Estimated by a model fitted to DFT

We ran estimated r²SCAN+rVV10 on Pnma Cr3C(001) on Cmcm YSi(001) and found that its ideal work of separation is 3.6 J/m².
When ThSe (100) on top of Zr3Te (100) is calculated with estimated r²SCAN+rVV10, the ideal work of separation is 1.8 J/m².
We ran estimated r²SCAN+rVV10 on LiZn (100) on top of Ag (100) and found that its ideal work of separation is 1.8 J/m².
When ZrNi3 (10-11) on top of NdCd (100) is calculated with estimated r²SCAN+rVV10, the ideal work of separation is 3.7 J/m².